Surrogate-model predictions

ML-predicted r2SCAN+rVV10 predicts that P63/mmc lutetium (10-10)/P-3m1 discandium carbide (0001) has an interfacial work of separation of 2.32 J/m². ML-predicted r2SCAN+rVV10 predicts that yttrium phosphate (100) covered by lead (111) (remark: this method failed a lab check: a work of adhesion's change between two substrates) has an interfacial work of separation of 0.44 J/m². ML-predicted r2SCAN+rVV10 predicts that Pm-3m ruthenium aluminide (100)/Fm-3m cobalt (110) has an interfacial work of separation of 4.29 J/m². ML-predicted r2SCAN+rVV10 predicts that P4/nmm strontium hydride chloride (001)/Pmn21 Te2SO7 (010) has an interfacial work of separation of 0.19 J/m². ML-predicted r2SCAN+rVV10 predicts that V-ended trivanadium silicide (111) covered by lead (111) (remark: this method has passed no lab check, and failed one on pairs that react) has an interfacial work of separation of 2.35 J/m². ML-predicted r2SCAN+rVV10 predicts that P-6m2 tungsten carbide (10-11)/I41md niobium phosphide (101) has an interfacial work of separation of 3.75 J/m². ML-predicted r2SCAN+rVV10 predicts that P4/nmm HfSiS(001) on Fd-3m Gd2Ti2O7(100) (remark: this method failed a lab check: work of separation) has an interfacial work of separation of 1.26 J/m². ML-predicted r2SCAN+rVV10 predicts that Fm-3m silver (110)/P63/mmc potassium phosphide (0001) (remark: this method failed a lab check: work of separation) has an interfacial work of separation of 0.66 J/m². ML-predicted r2SCAN+rVV10 gives Fm-3m nickel (110)/Pca21 PtGeSe (100) (remark: this method failed a lab check: work of separation) an interfacial work of separation of 2.6 J/m². ML-predicted r2SCAN+rVV10 predicts that R3m potassium bromate (11-20)/I-42d silver gallium sulfide (110) has an interfacial work of separation of 0.46 J/m². ML-predicted r2SCAN+rVV10 gives I4/mmm indium (101)/F-43m gallium antimonide (111)A (remark: this method failed a lab check: work of separation) an interfacial work of separation of 1.02 J/m². ML-predicted r2SCAN+rVV10 predicts that Pm-3m MgPd (100)/Fm-3m yttrium dihydride (111) has an interfacial work of separation of 2.48 J/m².